Estimated by a model fitted to DFT

- ZnTe (zinc telluride) in No. 216, W diffusing interstitially, zinc-blende, charge state +1: ML-HSE migration barrier 0.73 eV
- InP in F-43m, W migration by the interstitial mechanism, zinc-blende, charge 0: ML-estimated r²SCAN migration barrier 1.08 eV
- SiC (silicon carbide) in No. 216, Co diffusing interstitially, 3C, charge state +3: ML-r²SCAN migration barrier 3.4 eV
- TiO2 (titania) in No. 136, Ag diffusing interstitially, rutile, charge state +3: ML-estimated r²SCAN migration barrier 0.79 eV
- HfO2 (hafnium dioxide) in No. 14, diffusion of the Se_O-V_O complex, monoclinic, charge state 0: ML-predicted r²SCAN migration barrier 3.16 eV